## P63/mmc Mg(0001) on I-4 Cu2ZnSnSe4(001), fit 3
ML-r2SCAN+rVV10 results
remark: this method failed a lab check
ideal work of separation: 1.45 J/m²

## Pd(110) (Fm-3m) on BaSnF6(11-20) (R-3), coincidence cell 3
ML-r2SCAN+rVV10 results
remark: this method failed a lab check
ideal work of separation: 0.51 J/m²

## Na2S(110) (Fm-3m) on WSe2(0001) (P6_3/mmc)
ML-r2SCAN+rVV10 results
remark: this method failed a lab check
ideal work of separation: 0.29 J/m²

## CoGa(110) (Pm-3m) on Bi(0001) (R-3m), coincidence cell 2
ML-r2SCAN+rVV10 results
remark: this method failed a lab check
ideal work of separation: 1.11 J/m²

## LiBr(110) (Fm-3m) on Cu2CdSnTe4(001) (I-42m)
ML-r2SCAN+rVV10 results
remark: this method failed a lab check
ideal work of separation: 0.28 J/m²

## Zr3O(0001) (R-3c) on ScPd3(100) (Pm-3m)
ML-r2SCAN+rVV10 results
remark: this method failed a lab check
ideal work of separation: 4.73 J/m²

## SrSn(111) (Cmcm) on CaSnO3(001) (Pnma)
ML-r2SCAN+rVV10 results
remark: this method failed a lab check
ideal work of separation: 1.50 J/m²

## Ni3P(110) (I-4) on Y3GaO6(110) (Cmc2_1)
ML-r2SCAN+rVV10 results
remark: this method failed a lab check
ideal work of separation: 1.24 J/m²

## TaTe2(20-1) (C2/m) on C(111) (Fd-3m), coincidence cell 2
ML-r2SCAN+rVV10 results
remark: this method failed a lab check
ideal work of separation: 1.48 J/m²

## P6/mmm YbSi2(10-11) on Pnnm InS(100)
ML-r2SCAN+rVV10 results
remark: this method failed a lab check
ideal work of separation: 0.73 J/m²

## P213 PdGa(100) on 4H SiC(10-10)
ML-r2SCAN+rVV10 results
remark: this method failed a lab check
ideal work of separation: 2.60 J/m²

## I4/mcm Ta5Si3(110) on Pnma SrY2O4(100)
ML-r2SCAN+rVV10 results
remark: this method failed a lab check
ideal work of separation: 1.64 J/m²

## Co2Si(001) (Pnma) on WS2(0001) (P6_3/mmc)
ML-r2SCAN+rVV10 results
remark: this method failed a lab check
ideal work of separation: 0.85 J/m²

## Fm-3m Co2MnGe(110) on I4/mmm Sr4P2O(101)
ML-r2SCAN+rVV10 results
remark: this method failed a lab check
ideal work of separation: 1.35 J/m²

## Ti2GaC(0001) (P6_3/mmc) on LuMg(100) (Pm-3m)
ML-r2SCAN+rVV10 results
remark: this method failed a lab check
ideal work of separation: 2.93 J/m²

## PtAl(100) (P2_13) on WC(11-20) (P-6m2), coincidence cell 2
ML-r2SCAN+rVV10 results
remark: this method failed a lab check
ideal work of separation: 3.55 J/m²